## (110) SnZr3O8 surface (space group P-43m), from the bulk band edges
ML-DFT-HSE06 results
ionization energy: 7.41 eV

## (110) Al2O2Se surface (space group Imm2), from the bulk band edges
ML-DFT-HSE06 results
ionization energy: 6.84 eV

## (22-3) Co7Na3O14 surface (space group Cm), from the bulk band edges
ML-DFT-HSE06 results
ionization energy: 6.12 eV

## (001) Ag4Rb3Sb3Se4O20 surface (space group Pmmm), from the bulk band edges
ML-DFT-HSE06 results
ionization energy: 5.69 eV

## (10-10) Mn8Sc8Se15S5 surface (space group P6_3/mmc), from the bulk band edges
ML-DFT-HSE06 results
ionization energy: 5.64 eV

## (001) Ca5GeP2 surface (space group Pnma), from the bulk band edges
ML-DFT-HSE06 results
ionization energy: 2.65 eV

## (100) Pt2ZnS3 surface (space group P4_12_12), from the bulk band edges
ML-DFT-HSE06 results
ionization energy: 5.98 eV

## (102) Al2CdGeP4 surface (space group I-42m), from the bulk band edges
ML-DFT-HSE06 results
ionization energy: 5.91 eV

## (001) MoCaBa2O6 surface (space group I4/m), from the bulk band edges
ML-DFT-HSE06 results
ionization energy: 5.52 eV

## (01-15) CrAgS2 surface (space group R-3m), from the bulk band edges
ML-DFT-HSE06 results
ionization energy: 6.06 eV

## (01-12) Y6O8S surface (space group R-3), from the bulk band edges
ML-DFT-r2SCAN results
ionization energy: 5.03 eV

## (100) Sc2Cu2S5 surface (space group Pna2_1), from the bulk band edges
ML-DFT-r2SCAN results
ionization energy: 5.80 eV

## (112) Rb3HTe2O8 surface (space group C2/m), from the bulk band edges
ML-DFT-r2SCAN results
ionization energy: 6.71 eV

## BaMg(CO3)2 (space group R-3), (10-14) surface, from the bulk band edges
ML-DFT-HSE06 results
ionization energy: 7.20 eV

## (221) Ti2PbO6 surface (space group Pbcn), from the bulk band edges
ML-DFT-HSE06 results
ionization energy: 8.44 eV

## (012) Ti(SO4)2·2H2O surface (space group P2_1/c), from the bulk band edges
ML-r2SCAN+rVV10 results
ionization energy: 8.48 eV